ML-r²SCAN gives SrBe3O4 in P-62c, #190 a high-frequency dielectric constant of 3.0. an ML model of a learned potential predicts that amorphous As53Sr32Ta15 oxynitride with 23% N has a ρ_mass of 4.9 g/cm3. ML-r²SCAN+rVV10 predicts that CaMoO4(001) [I41/a] covered by CaF2(111) [Fm-3m] (remark: this method failed a lab check) has a work of separation of 0.9 J m⁻². ML-r²SCAN gives MnFe14In in Pm-3m, #221 a bulk modulus of 153 GPa. ML-r²SCAN+rVV10 gives H8C14I3N4O3 in P21, #4 a predicted bandgap of 1.0 eV. ML-HSE06 + spin-orbit coupling predicts that the AlAs1−xSbx (x = 0.8125)/Hg0.5Zn0.25Cd0.25S0.1875Se0.8125 heterojunction, pseudomorphic on InP(001) (remark: this method failed a lab check) has a VBO (AlAs0.1875Sb0.8125 relative to Hg0.5Zn0.25Cd0.25S0.1875Se0.8125) of 0.8 eV. ML-r²SCAN gives Ho2Sc6B7Mo3Rh21 in P-1 a formation energy of -0.7 eV atom⁻¹. an ML model of a dielectric-dependent hybrid + spin-orbit coupling predicts that Ba0.5Ca0.5SnO3/BaTiO3 on SrTiO3(001) (remark: this method failed a lab check) has a CBO (BaTiO3 relative to Ba0.5Ca0.5SnO3) of -0.2 eV.